We used a machine-learned model to estimate what the named method would give for every value below; these are not calculations or measurements. Some random noise has been added.

Turning to the platinum-zinc pair (Pt_i–Zn_Ge) in Ge, the ML-predicted HSE association energy (neutral pair from neutral constituents, positive if bound) amounts to about 0.9 eV.
Property: pairing energy (neutral pair from neutral constituents, positive = bound); system: a complex of a sulfur atom occupying a silicon lattice site and a tantalum atom occupying a silicon lattice site in zinc-blende Si0.5Ge0.5 (ordered alloy phase); ML-predicted HSE value: 1.3 eV.
The trap binding energy (last interstitial only, all species neutral, positive if trapped) that ML-predicted HSE assigns to the Co interstitial held at the S2V cluster in diamond-cubic Ge (Fd-3m) is about 2.8 eV.
Modelling the Co_i defect attached to a cluster of three B substituted next to a vacancy in Si (remark: all defects neutral) with ML-predicted HSE, one finds that the stepwise interstitial binding energy is 2.8 eV.
Estimated association energy for neutral defects (isolated defects minus complex) for the Pt-Co pair (Ptᵢ–Co_Ge) in Ge (ML-predicted HSE): 1.24 eV.
Density functional theory with ML-predicted HSE puts the binding energy (positive if they attract) (between neutral defects) for rhenium on a lattice site neighboring an interstitial vanadium atom in Ge at 3.0 eV.
Property: E$_{b}$ (positive = bound) for neutral defects; system: the complex formed by an O interstitial defect and a Zr interstitial defect (O$_{i}$–Zr$_{i}$) in elemental silicon (Si); ML-predicted HSE value: about 0.5 eV.
